Throughout this document, values are a machine-learned model's estimates of what the named functional would produce, not calculations or measurements. Some random noise has been added.

ML-predicted r2SCAN predicts the work of adhesion (energy per area to part the interface into relaxed surfaces, leaving the impurity where the energy is lower) for an interface holding 4.4 atoms of Zr per square nanometre between NiAl(110) and NiSi(111) (MnP structure) (remark: not checked against measurements) to be about 2.3 J/m2.
Method: ML-predicted r2SCAN; property: relaxed separation work (lower of the values for leaving the impurity on the film or on the substrate); structure: an interface holding 6.9e14 N atoms per square centimetre between Cr(110) and NbN(001) (rock salt structure) (remark: not checked against measurements); value: 2.2 J/m2.
With the ML-predicted r2SCAN functional, the interfacial work of separation for BaF2(111) (fluorite structure) coated with In(101), with a sheet density of 1.1e15 S atoms per cm² at the boundary (remark: not checked against measurements) works out to 0.2 J/m².
If you need the relaxed film-substrate work of separation for Cr(110) on rock salt-type NaF(001) with a sheet density of 4.8e14 Mn atoms per cm² where the two meet (remark: this method failed a lab check: a work of adhesion's change between two substrates), ML-predicted r2SCAN+rVV10 gives 0.67 J/m².
Note that the ML-predicted r2SCAN+rVV10 separation energy per unit area (after relaxation, impurity kept on the side that minimizes the energy) for Sn(100) on rhombohedral trifluoride-type AlF3(01-12) with P at 1.30 monolayer coverage trapped beneath the film (remark: this method failed a lab check: a work of adhesion's change between two substrates) is about 0.2 J/m2.
Evaluating the relaxed work of separation (cost per unit area of detaching the film, with the impurity on the more favourable face) for NaCl(110) (rock salt structure) covered first with H impurities at 3.0e14 cm⁻² and then with Fe(110) (remark: not checked against measurements) with ML-predicted r2SCAN gives about 0.3 J/m2.
The ML-predicted r2SCAN value of the relaxed film-substrate work of separation for Ag(111) in contact with rutile-type GeO2(101) across an interface containing an amount of H equivalent to 1.08 ML (remark: not checked against measurements) is about 0.45 J/m2.
The separation energy per unit area (after relaxation, impurity kept on the side that minimizes the energy) for a film of Cd(0001) on Al-ended aluminium diboride-type AlB2(0001) with 3.7 Cl atoms per square nanometre at the interface (remark: not checked against measurements), according to ML-predicted r2SCAN, is 0.21 J/m2.
Question: For TiN(001) deposited over Al impurities at 1.1e15 cm⁻² on Ti-ended 312 MAX-type Ti3AlC2(0001) (remark: this method has passed no lab check, and failed one on pairs that react), what is the work of separation (relaxed, with the impurity staying on whichever surface gives the lower energy) in ML-predicted r2SCAN+rVV10? Answer: about 1.77 J/m².
We report the ML-predicted r2SCAN relaxed separation work (lower of the values for leaving the impurity on the film or on the substrate) for TiN(001) on FeB-type TiSi(210) with 1/2 ML of Cl between them (remark: not checked against measurements) as about 0.7 J/m².
Applied to Cr(110) deposited over 12.8 atoms/nm² of Al on TiB(210) (FeB structure) (remark: not checked against measurements), ML-predicted r2SCAN gives the relaxed work of separation (impurity left on the energetically preferred surface) as 3.57 J/m2.
The short answer is that the ML-predicted r2SCAN relaxed film-substrate work of separation for Cd(0001)/Ti2N(110) (anti-rutile structure) with Cl at 0.43 monolayer coverage between film and substrate (remark: not checked against measurements) is 0.7 J/m².
For reference, the ML-predicted r2SCAN relaxed film-substrate work of separation for RuAl(110) deposited over C at a dose of 8.3e14 cm^-2 on rock salt-type VC(110) (remark: not checked against measurements) is 3.6 J/m2.
This section concerns the TiN(001)/CrB-type VB(111) interface with 3.8 N atoms per square nanometre (remark: this method has passed no lab check, and failed one on pairs that react), whose impurity-modified work of separation in ML-predicted r2SCAN+rVV10 is 1.2 J/m².
Property: relaxed work of separation; system: Ni(111)/HfO2(001) (baddeleyite structure) with 11.4 atoms/nm² of O between film and substrate (remark: this method failed a lab check: a work of adhesion's change between two substrates); ML-predicted r2SCAN+rVV10 value: about 0.7 J/m².
